Machine-learning estimates, not calculations

* germanium, Br on the Ge site paired with a Ge vacancy in the -1 charge state: ML-estimated HSE06 migration barrier 1.3 eV
* α-quartz SiO2, Zn on Si's site next to Zr on Si's site: ML-estimated HSE06 (remark: shallow levels aren't counted) transition level for +1/0 relative to the VBM 0.12 eV
* monoclinic ZrO2 (space group P21/c), Nb atom occupying a Zr site paired with a C_i interstitial: ML-HSE06 binding energy at E_F = the conduction band's bottom 0.14 eV
* 4H-SiC, nearest-neighbour pair of Al occupying one Si site and the Cu_i defect: ML-HSE06 neutral complex dissociation energy 3.41 eV
* beta-Ga2O3, substitutional In on the Ga site paired with one Be atom in an interstitial position at nearest-neighbour distance: ML-predicted HSE06 complex binding energy with E_F at mid-gap 0.02 eV
* zinc-blende BAs, substitutional Y on the B site as a nearest neighbour of a single Cr interstitial: estimated HSE06 (remark: shallow levels aren't counted) transition level below conduction band (+1/0) 0.63 eV
* Hf0.5Zr0.5O2 in hafnia's polar orthorhombic form, with Hf and Zr in alternate (001) planes, nearest-neighbor pair of substitutional rhenium on the zirconium sublattice and substitutional potassium on the hafnium sublattice: ML-HSE06 (remark: shallow levels aren't counted) transition level above valence band (-5/-6) 5.49 eV
* rutile SnO2, Al on Sn's site next to Mg on Sn's site: surrogate HSE06 E_B (neutral) 1.01 eV
* wurtzite AlN (space group P63mc), Zr on the Al sublattice next to Ba on the Al sublattice: ML-HSE06 energy gain upon Ba_Al(-1) + Zr_Al(0) → Ba_Al–Zr_Al(-1) 0.28 eV
* orthorhombic Si2N2O, single Mn interstitial with N on the O sublattice as its nearest neighbour: estimated HSE06 complex binding energy, N_O(-1) + Mn_i(-1) → N_O–Mn_i(-2) -0.38 eV
* diamond cubic Si (space group Fd-3m), Bi on Si's site next to interstitial Na: estimated HSE06 (remark: shallow levels aren't counted) ε(+2/+1) − E_V 0.78 eV
* θ-Al2O3, 0 state of the Si_O-V_O pair: estimated HSE06 migration barrier 3.31 eV